ML estimates for materials that may not exist (not first-principles results):

formula & space group & case & theory & remark & result \\
\hline
CuAlSi$_2$TeS$_5$ & Pnc2 & - & ML-r2SCANh & - & optical dielectric constant 5.3 \\
cubic AlAs(110)/orthorhombic KO(111) & - & - & ML-r2SCAN+rVV10 & this method failed a lab check & work of separation per unit area 0.2 J m⁻² \\
Ag3ScF7 & Cm & - & ML-r²SCAN & - & predicted VBM–CBM gap 0.0 eV \\
ScZr$_4$NbN$_6$ & C2/m & (2 0 $\bar{1}$) face & ML-GGA-PBEsol & - & work function 2.4 eV \\
YMg$_4$ScRh$_3$Au$_3$ & P6/mmm & - & ML-r²SCAN & - & shear modulus μ 39 GPa \\
C8H16N4O5 & P21 & - & ML-r2SCAN+rVV10 & - & hole effective mass 11 m_0 \\
YSc$_3$C$_3$ & P2$_1$3 & (1 0 0) face & ML-r²SCAN & - & ionization potential (IP) 3.0 eV \\
amorphous GeTeSeS (atomic ratio Ge:Te:Se:S = 10:5:59:26) & - & - & ML-r2SCAN with HSE06's shift & a learned potential made the glass; this method failed a lab check & predicted E$_{Tauc}$ 1.6 eV \\
C$_{20}$H$_{26}$MnN$_4$O$_{12}$S$_2$ & P$\bar{1}$ & - & ML-r2SCAN+rVV10 & - & bulk modulus K 22 GPa \\
GaAs/Zn$_{0.875}$Mg$_{0.125}$S$_{0.375}$Se$_{0.5}$Te$_{0.125}$ grown on InAs(001) & - & - & ML-HSE06 with spin–orbit coupling & this method failed a lab check & conduction-band edge of Zn$_{0.875}$Mg$_{0.125}$S$_{0.375}$Se$_{0.5}$Te$_{0.125}$ above that of GaAs 0.5 eV \\
Ba$_3$V$_2$O$_8$ (barium orthovanadate) & R$\bar{3}$m & (11$\bar{2}$0) face, from the bulk band edges & ML-HSE & - & ionization potential (IP) 7.4 eV \\
amorphous Si30S31Se39 & - & - & an ML model of a learned potential & - & density 2.4 g cm⁻³ \\
TaMnRhPt & Pmmm & - & ML-r²SCAN & - & predicted VBM–CBM gap 0.0 eV \\
CsLaTe2 & R-3m & (10-14) surface, from the bulk band edges & ML-r2SCAN+rVV10 & - & ionization potential (IP) 4.6 eV \\
Rb2Se2 & P-62m & P on Se's site, in the growth that favours it most & ML-r2SCAN+rVV10 with HSE06 band edges & further charges may be stable & defect formation energy at mid-gap 2.5 eV \\
Eu$_3$GaN & Pm$\bar{3}$m & neutral missing nitrogen atom (VN), N-rich limit & ML-r²SCAN & - & formation enthalpy 2.4 eV \\
tetragonal InPS$_4$(100)/orthorhombic InGaN$_2$(100) [wurtzite (11-20)] interface & - & - & ML-r2SCAN+rVV10 with HSE06 band edges & - & valence-band edge of InPS$_4$ above that of InGaN$_2$ -0.6 eV \\
AuIn$_2$(111)/monolayer BiOBr junction & - & - & ML-r2SCAN+rVV10 with HSE06 band edges & this method failed a lab check & electron injection barrier -0.4 eV \\
YScSe$_3$ & Pnma & (1 0 0) face & ML-r²SCAN & - & ionization potential (IP) 6.0 eV \\
Zr$_2$Au$_2$TeZn & I$\bar{4}$2d & - & ML-r²SCAN & - & hole effective mass 1.2 m_0 \\
C$_2$H$_8$N$_2$ & P2$_1$/c & calculated at 300 K & ML-r2SCAN+rVV10 & - & κ$_{lat}$ without phonon-isotope scattering 3 W/m-K \\
β-Ga$_{0.5}$Al$_{1.5}$O$_3$/β-AlGaO$_3$ grown on β-LuGaO$_3$($\bar{2}$01) & - & - & an ML model of a dielectric-dependent hybrid with spin–orbit coupling & this method failed a lab check & valence-band edge of β-Al$_{1.5}$Ga$_{0.5}$O$_3$ above that of β-AlGaO$_3$ -0.2 eV \\
Mg$_4$Pt$_5$Al & P4/mmm & (1 0 2) face & ML-GGA-PBEsol & - & specific surface energy 1.6 J m⁻² \\
Ga$_{0.1875}$In$_{0.8125}$As/In$_{0.3125}$Al$_{0.6875}$As$_{0.875}$P$_{0.125}$ grown on Al$_{0.4375}$Ga$_{0.5625}$P(001) & - & - & ML-HSE06 with spin–orbit coupling & this method failed a lab check & conduction-band edge of In$_{0.3125}$Al$_{0.6875}$As$_{0.875}$P$_{0.125}$ above that of In$_{0.8125}$Ga$_{0.1875}$As 0.4 eV \\
TiSnO4 & Cmmm & Ga on Ti's site & an ML model of the study of a defect (r2SCAN, against HSE06's band edges) & further charges may be stable & defect formation energy E$_f$ (E$_F$ at midgap, most favorable chemical potentials) 0.6 eV \\
MgS0.9375Te0.0625/AlP0.9375Sb0.0625 on GaAs(001) & - & - & ML-HSE06 with spin–orbit coupling & this method failed a lab check & valence-band edge of MgS$_{0.9375}$Te$_{0.0625}$ above that of AlP$_{0.9375}$Sb$_{0.0625}$ -1.3 eV \\
TaHf4C4 & C2/m & (101) surface & ML-r2SCAN+rVV10 & - & specific surface energy 2.4 J m⁻² \\
TaS$_2$/Si(110) interface & - & - & ML-r²SCAN & - & interface energy per unit area 0.6 J m⁻² \\
amorphous Al$_{27.9}$Pb$_{10.8}$Si$_{2.9}$O$_{58.4}$ & - & - & ML-r2SCAN with HSE06's shift & a learned potential made the glass; this method failed a lab check & predicted E$_{Tauc}$ 4.0 eV \\
Rh(001) on NaTaO3(001) (orthorhombic perovskite structure) & - & - & ML-r2SCAN+rVV10 with HSE06 band edges & - & electron injection barrier 0.7 eV \\
amorphous Ta$_{15.4}$Lu$_{11.7}$Zr$_{4.3}$Ba$_2$O$_{66.6}$ & - & - & ML-r2SCAN with HSE06's shift & a learned potential made the glass; this method failed a lab check & predicted E$_{Tauc}$ 4.9 eV \\
VRe gate electrode on amorphous HfSiO$_4$, with 2 interfacial O atoms per nm² & - & - & ML-r²SCAN & a learned potential made the glass; this method failed a lab check & effective gate work function φ$_m$,eff 4.4 eV \\